Crystal	Symmetry	Case	Theory	Remark	Defect formation energy for a midgap Fermi level, minimized over the allowed atomic chemical potentials [eV]
La3ScMn4Ga4S16	P2, no. 3	substitutional Be impurity at the Sc site	an ML model of the study of a defect (r2SCAN, against HSE06's band edges, with one trapped carrier's self-interaction removed)	further charges may be stable	0.5